Machine-learning estimates, not calculations

[ML-estimated r2SCAN+rVV10] cubic lithium antimonide (110)/orthorhombic La4O4Se3 (110) junction: work of separation = 1.56 J/m²
[ML-estimated r2SCAN+rVV10] orthorhombic dimolybdenum carbide (010)/cubic ytterbium (110) junction: work of separation = 2.73 J/m²
[ML-estimated r2SCAN+rVV10] I4/m Ti4O5(101) on P4/mmm CuAu(001): work of separation = 3.15 J/m²
[ML-estimated r2SCAN+rVV10] fcc cobalt (100)/β-PbF2 (111) junction (remark: this method failed a lab check: work of separation): work of separation = 0.78 J/m²